Formula & Symmetry & Case & Method & Remark & Result \\
\hline
Ag2TeO4 & C2/c & - & ML-DFT (r2SCAN) & - & ε∞ 5.51 \\
Zn0.5Ga0.48In0.02O1.25 glass & - & - & ML-r2SCAN+rVV10 & a learned potential made the glass & ΔEf -1.79 eV atom⁻¹ \\
Sn0.81Si0.19O2 glass & - & - & ML-r2SCAN+rVV10 & a learned potential made the glass & ΔEf -1.93 eV atom⁻¹ \\
Li2ZnTePbSe5 & Pc & - & ML-DFT (r2SCAN) & - & E_form -0.72 eV atom⁻¹ \\
MoBr5 & P-4 & - & ML-r2SCAN+U+rVV10 & - & predicted Eg 0.49 eV \\
ReNi3Mo2Pd6 & I41/amd & neutral Pd vacancy, Pd-rich & ML-DFT (r2SCAN) & - & ΔEf 1.72 eV \\
TmV2C3 & C2/m & - & ML-DFT (r2SCAN) & - & resistivity ρ at 300 K 82 μΩ-cm \\
(201) Ga2GeTe surface & P-4m2 & - & ML-r2SCAN+rVV10 & - & IP 4.83 eV \\
Ba6Sc2P4S8O11 & P-1 & - & ML-DFT (r2SCAN) & - & static dielectric constant 11.8 \\
GdBiO & Imm2 & - & ML-DFT (r2SCAN) & - & incompressibility 66 GPa \\
Ba2Au3Al5 & Ibam & - & ML-DFT (r2SCAN) & - & shear modulus G 30.3 GPa \\
AgMo/amorphous HfO2 gate stack & - & - & ML-DFT (r2SCAN) & a learned potential made the glass; this method failed a lab check & WF_eff 3.86 eV \\